Machine-learning estimates for known or invented materials:

Formula; Symmetry; Functional; Interband ε2 (2 eV)
BaRh6Sb3Cu; P-6m2; ML-r²SCAN; 22
Nb3Ag9Sn3B4W; P6322; ML-r²SCAN; 20
AuRu5Sc6; Immm, orthorhombic; ML-r²SCAN; 13
Al6MgLa2; P-3m1, trigonal; ML-r²SCAN; 30
BaSiZnGa2; P4/mmm, tetragonal; ML-r²SCAN; 26
Au6TlGe; R-3m, rhombohedral; ML-r²SCAN; 19
La2CaBi8; P4/mmm; ML-r²SCAN; 20
Sn3PtLa; P2_1/m, monoclinic; ML-r²SCAN; 25
SnInRh; F-43m, cubic; ML-r²SCAN; 9
Ca11AlNi2Sb3; P4/mbm; ML-r²SCAN; 11
SnGa; P6_3/mmc, hexagonal; ML-r²SCAN; 19
WNb2SeS5; Cm, monoclinic; ML-r2SCAN+rVV10; 2.0
Ba2Sm2HfGe3Rh6; Pmmm; ML-r²SCAN; 16
Au2AsTeSe2; Cmc21; ML-r²SCAN; 11
RhMn2Zr3; P4/mmm, tetragonal; ML-r²SCAN; 19
MgZr3Zn2Cu8Au10; P3m1; ML-r²SCAN; 16
Ca2Pd2Al; Fdd2; ML-r²SCAN; 10
UScTe2; Pm-3m, cubic; ML-r²SCAN; 5.4
SrLaNi4Si2; P-6m2; ML-r²SCAN; 12
Rh7Tb4As6; Im-3m, cubic; ML-r²SCAN; 19
PdFe3Zr2; P6_3/mmc, hexagonal; ML-r²SCAN; 25
MgInNi; F-43m, cubic; ML-r²SCAN; 11
Rh5Ge2Si; Pbam; ML-r²SCAN; 25
VHf2Si6; C222, orthorhombic; ML-r²SCAN; 21
MgY6S4; Cmcm, orthorhombic; ML-r²SCAN; 9
Sc2Co9Zn; P4/mmm, tetragonal; ML-r²SCAN; 24
AlCu2Ca5; I4/mcm, tetragonal; ML-r²SCAN; 10
Au3Sc2; Fdd2, orthorhombic; ML-r²SCAN; 15
RaSiGeO; P-6m2, hexagonal; ML-r²SCAN; 6.3
Sn2Mo5Mg; Pbam, orthorhombic; ML-r²SCAN; 28
LaNbSn2; Amm2; ML-r²SCAN; 17
ThGeTe; P4/nmm, tetragonal; ML-r2SCAN+rVV10; 6.5